Machine-learning estimates, not calculations

Ba2MgWO6 (100) [Fm-3m]/Cu2ZnGeTe4 (100) [I-4] interface by ML-r2SCAN+rVV10 → work of separation 0.49 J/m²
ScAl3 (100) [Pm-3m]/Ru (10-10) [P63/mmc] interface by ML-r2SCAN+rVV10 → work of separation 4.4 J/m²
ThCl4 (101) [I41/amd]/TaBO4 (110) [I41/amd] interface by ML-r2SCAN+rVV10 → work of separation 0.4 J/m²
Pm-3m FeNi3(110) on P63/mcm Nb5N6(10-12) by ML-r2SCAN+rVV10 → work of separation 3.33 J/m²
V3Si (110) [Pm-3n]/Y6WO12 (01-12) [R-3] interface by ML-r2SCAN+rVV10 (remark: this method failed a lab check: work of separation) → work of separation 2.65 J/m²
PtGe2 (010) [Pnnm]/Ba2BiSbO6 (01-12) [R-3] interface by ML-r2SCAN+rVV10 (remark: this method failed a lab check: work of separation) → work of separation 1.06 J/m²
CoSi (110) [P213]/SiGe (110) [F-43m] interface by ML-r2SCAN+rVV10 (remark: this method failed a lab check: work of separation) → work of separation 2.29 J/m²
PdSb2 (110) [Pa-3]/SrSe (100) [Fm-3m] interface by ML-r2SCAN+rVV10 (remark: this method failed a lab check: work of separation) → work of separation 0.62 J/m²
PrHg (110) [Pm-3m]/SiC (110) [F-43m] interface by ML-r2SCAN+rVV10 (remark: this method failed a lab check: work of separation) → work of separation 2.51 J/m²
Zr2Ni (101) [I4/mcm]/Ti3O (10-11) [P-31c] interface by ML-r2SCAN+rVV10 → work of separation 4.12 J/m²
P63/m Si3N4(10-10) on I-42m Zr3GeO8(101) by ML-r2SCAN+rVV10 → work of separation 2.55 J/m²
TaB (001) [Cmcm]/Zn2V2O7 (021) [C2/m] interface by ML-r2SCAN+rVV10 (remark: this method failed a lab check: work of separation) → work of separation 2.86 J/m²
WC (10-10) [P-6m2]/CaCd2As2 (10-11) [P-3m1] interface by ML-r2SCAN+rVV10 (remark: this method failed a lab check: work of separation) → work of separation 1.28 J/m²
P3112 V6C5(0001) on P63/mmc BaAgP(0001) by ML-r2SCAN+rVV10 (remark: this method failed a lab check: work of separation) → work of separation 1.03 J/m²
Pm-3m PrMg(110) on Im-3m Cr(110) by ML-r2SCAN+rVV10 → work of separation 2.52 J/m²
ThNi2 (10-11) [P6/mmm]/GeF2 (100) [P212121] interface by ML-r2SCAN+rVV10 (remark: this method failed a lab check: work of separation) → work of separation 2.85 J/m²